MgCs₃F₅ (space group I4/mcm, #140); ML-r2SCAN meta-GGA; modulus of rigidity (G) 12 GPa
glassy As₄₁Sb₁₁Te₂₂Se₂₆; ML-r2SCAN+D3 (remark: a learned potential made the glass); estimated band gap (tail states excluded) 1.3 eV